Estimated by a model fitted to DFT

Compound & Case & Functional & Result \\
\hline
alpha-quartz O$_{2}$Si & Na interstitial paired with substitutional Ga on the O site & ML-predicted HSE06 & association energy (positive if bound) for (Ga$_{\mathrm{O}}$-Na$_{\mathrm{i}}$)$^{2+}$ formed from Ga$_{\mathrm{O}}^{+}$ + Na$_{\mathrm{i}}^{+}$ -0.5 eV \\
cubic GaP & substitutional Se on the P site paired with substitutional C on the P site & ML-predicted HSE06 & association energy (positive if bound) for neutral pair from neutral constituents 2.63 eV \\